Machine-learning estimates for known or invented materials (not first-principles results).

ML-r²SCAN predicts that Al–Y–Si–Ta–O glass (17 at.% Al, 8.9 at.% Y, 6.6 at.% Si, 4.4 at.% Ta and 63.1 at.% O) (remark: a learned potential made the glass) has an estimated bandgap with tail states of 4.20 eV.
ML-HSE gives TlLiAm2O4 [Cmcm, no. 63] an estimated band gap of 0.72 eV.
an ML model of a dielectric-dependent hybrid + spin-orbit coupling gives the β-AlIn0.25Ga0.75O3–β-AlIn0.5Ga0.5O3 heterointerface, coherently strained to (010)-oriented β-Al0.75Ga1.25O3 (remark: this method failed a lab check) a CBO (β-AlIn0.5Ga0.5O3 − β-AlIn0.25Ga0.75O3) of -0.66 eV.
ML-r2SCAN+rVV10 gives Ta(110) on SrVO3(110) (cubic perovskite structure) (remark: this method failed a lab check) a W_sep of 2.82 J/m2.
ML-r2SCAN with HSE06 band edges gives Te on W's site in SrW2TeO9 [P21] (remark: further charges may be stable) a (1+/0) level relative to the valence band maximum of 1.22 eV.
ML-r²SCAN predicts that CoNbSi glass (atomic ratio Co:Nb:Si = 57:19:24) (remark: a learned potential made the glass) has a dens. of 7.88 g/cm³.
ML-r2SCAN+rVV10 predicts that C12H16N6S2 [C2/c] has a heat of formation of -0.03 eV atom⁻¹.
ML-r²SCAN gives Ba6CaTh(LaO3)6 [R-3, no. 148] (temperature: 300) an isotope-pure κ_ph at T = 300 K, averaged over directions (BTE, r2SCAN) of 1.39 W/m-K.
ML-r²SCAN gives the (210) TiInGe surface [Pnma, no. 62] a ΔE_CO* (r2SCAN) of -1.40 eV.
ML-r2SCAN+U gives Ca2As2O7 [C2/m, no. 12] a m_h* of 3.7 m0.
ML-r²SCAN predicts that a neutral Ni vacancy in Cs2NiF4 [I4/mmm] (Ni-rich) has an energy of formation of 5.07 eV.
ML-HSE06 + spin-orbit coupling gives the Al0.0625Ga0.9375N–In0.3125Al0.6875N heterointerface, coherently strained to (0001)-oriented Al0.4375Ga0.5625N (remark: this method failed a lab check) a CBO (In0.3125Al0.6875N − Al0.0625Ga0.9375N) of -0.33 eV.
ML-r2SCAN, quasi-harmonic to first order gives Na2Cu(NO3)4 [P21/c] a mean linear thermal expansion coefficient at 300 K from r2SCAN of 28.8 ppm/°C.
ML-r²SCAN gives amorphous Ta62S38 oxynitride with 20% N (remark: a learned potential made the glass) an energy of formation (E_form) of -2.25 eV atom⁻¹.
ML-HSE gives Be on Si's site in SiAs4Se8 [F-43m] (remark: further charges may be stable) a (0/1−) level relative to the valence band maximum of 0.08 eV.
ML-r2SCAN+rVV10 gives Al–Si–O–N glass (24 at.% Al, 14.7 at.% Si, 52.7 at.% O and 8.6 at.% N) (remark: a learned potential made the glass) a dens. of 2.89 g/cm³.